crystal & space group & system & method & remark & result \\
\hline
In0.25Ga0.75As0.25Sb0.75/In0.25Al0.75As on In0.25Al0.75As(001) & - & - & ML-HSE06+SOC & this method failed a lab check & E_v(In0.25Ga0.75As0.25Sb0.75) - E_v(In0.25Al0.75As) 1.3 eV \\
bcc niobium & - & isolated Sn solute atom & ML-DFT (r2SCAN) & - & enthalpy of dissolution of the solute from its elemental form -0.8 eV \\
BiAl0.75Lu0.25O3/NaTaO3 interface on a (001) NaNbO3 substrate & - & - & an ML model of a dielectric-dependent hybrid+SOC & this method failed a lab check & E_c(NaTaO3) - E_c(BiAl0.75Lu0.25O3) 0.5 eV \\
intermetallic LaPu2 & #164 & - & ML-DFT (r2SCAN) & - & rigidity modulus 25 GPa \\